tetragonal Cu5Zn4 (I4/mmm); ML-r2SCAN; shear modulus: 39.4 GPa
orthorhombic Mn5O6 (Pnna); ML-r2SCAN; shear modulus: 56 GPa
Sc2Pt3AgZn4 (Cm); ML-r2SCAN; shear modulus: 33.3 GPa
BaCr2O4 (Fd-3m); ML-r2SCAN; shear modulus: 35.2 GPa
Rb3Tb2ErZn3Te9 (P3m1); ML-r2SCAN+rVV10; shear modulus: 17.7 GPa
orthorhombic EuMgZn (Pnma); ML-r2SCAN+rVV10; shear modulus: 19.2 GPa
monoclinic BiMn3(BO3)4 (C2); ML-r2SCAN+U; shear modulus: 60 GPa
monoclinic Ti(AsO4)F (C2/m); ML-r2SCAN; shear modulus: 56 GPa